ML estimates for known or invented materials (not simulated directly).

Compound	Space group	Theory	Ideal PCE at 0.5 μm absorber thickness (direct transitions only) [%]
C4H12Hf2O13Si6	No. 15	ML-r2SCAN+rVV10 shifted to the HSE06 gap	0.0